{"compound": "intermetallic TaNb2MoCo2", "space_group": "Fmm2, #42", "method": "ML-DFT (r2SCAN)", "estimated bandgap energy [eV]": 0.00}
{"compound": "a-ZrO2/Mn3Ba interface", "method": "ML-DFT (r2SCAN)", "remark": "a learned potential made the glass; this method failed a lab check", "effective work function [eV]": 3.55}
{"compound": "hexagonal LiPd(0001) on top of cubic Li3Sb(100), lattice match 3", "method": "ML-r2SCAN+rVV10 with HSE06 band edges", "remark": "this method failed a lab check", "φBn [eV]": 0.83}
{"compound": "Sm2MoMn2FeGe4(112) surface", "space_group": "P-4m2, #115", "method": "ML-DFT (r2SCAN)", "surface formation energy [J/m^2]": 1.28}
{"compound": "YNbO2(MoO3)2(010) surface", "space_group": "Cmce, #64", "system": "from the bulk band edges", "method": "ML-DFT (r2SCAN)", "IP [eV]": 5.84}
{"compound": "a-AlGaO3 on top of GaN", "method": "ML-r2SCAN with hybrid band edges", "remark": "a learned potential made the glass; this method failed a lab check", "conduction-edge offset (AlGaO3 minus GaN) [eV]": 1.33}
{"compound": "bismuth iodide", "space_group": "R-3, #148", "system": "carbon-on-bismuth substitution", "method": "ML-r2SCAN+rVV10 with HSE06 band edges", "remark": "further charges may be stable", "(0/−1) CTL above the VBM [eV]": 1.16}
{"compound": "a-ZrO2/Ru3Hf interface", "method": "ML-DFT (r2SCAN)", "remark": "a learned potential made the glass; this method failed a lab check", "effective work function [eV]": 4.20}
{"compound": "NbI2Br2(130) surface", "space_group": "Immm, #71", "method": "ML-r2SCAN+rVV10", "IP [eV]": 6.18}
{"compound": "CuPd(110)/KBr(110) (rock salt type) stack", "method": "ML-r2SCAN+rVV10 with HSE06 band edges", "φBn [eV]": 2.36}
{"compound": "MnV2Fe7H4", "space_group": "P63/mmc", "method": "ML-DFT (r2SCAN)", "plasma frequency ωp [eV]": 2.96}
{"compound": "intermetallic LaY2Sn7", "space_group": "Cmmm, #65", "method": "ML-DFT (PBEsol)", "estimated bandgap energy [eV]": 0.00}
{"compound": "amorphous GeO2 on monolayer MoTe2", "method": "ML-r2SCAN with hybrid band edges", "remark": "a learned potential made the glass; this method failed a lab check", "conduction-edge offset (GeO2 minus MoTe2) [eV]": 0.13}
{"compound": "GeMoSe5", "space_group": "P21, #4", "method": "ML-r2SCAN+rVV10", "shear modulus [GPa]": 14.5}
{"compound": "amorphous Hf0.37Te0.36La0.27Ox", "method": "ML-r2SCAN+rVV10", "remark": "a learned potential made the glass", "density ρ [g cm⁻³]": 6.78}
{"compound": "NiSc2SbO6", "space_group": "P1, #1", "method": "ML-r2SCAN+U", "E_f [eV/atom]": -2.63}
{"compound": "amorphous S0.53Ga0.33Se0.14", "method": "ML-hybrid DFT (HSE06)", "remark": "a learned potential made the glass", "estimated bandgap without tail states [eV]": 2.64}
{"compound": "amorphous Lu0.72Te0.28Ox", "method": "ML-DFT (r2SCAN)", "remark": "a learned potential made the glass", "static relative permittivity": 15.5}
{"compound": "barium beryllium arsenide (BaBe2As2)", "space_group": "P-3m1, #164", "system": "(0001) face, from the bulk band edges", "method": "ML-DFT (r2SCAN)", "IP [eV]": 3.56}
{"compound": "AgAlBr2Cl2", "space_group": "P1", "system": "(1-10) surface", "method": "ML-r2SCAN+rVV10", "surface formation energy [J/m^2]": 0.16}
{"compound": "ScHfAl", "space_group": "I4mm", "method": "ML-DFT (r2SCAN)", "plasma frequency ωp [eV]": 3.60}
{"compound": "amorphous S13Ge19As3Se65", "method": "ML-r2SCAN+rVV10", "remark": "a learned potential made the glass", "density ρ [g cm⁻³]": 3.89}
{"compound": "InAs/Hg0.375Zn0.125Cd0.5Se0.5625Te0.4375 on InAs(110)", "method": "ML-HSE06 + SOC", "remark": "this method failed a lab check", "conduction band step from InAs to Hg0.375Zn0.125Cd0.5Se0.5625Te0.4375 [eV]": 0.24}
{"compound": "Ag2ZnSnSeS3", "space_group": "Cm", "method": "ML-DFT (r2SCAN)", "direction-averaged phonon thermal conductivity of the isotopically pure crystal at 300 K from the Boltzmann transport equation with r2SCAN [W/m-K]": 0.93}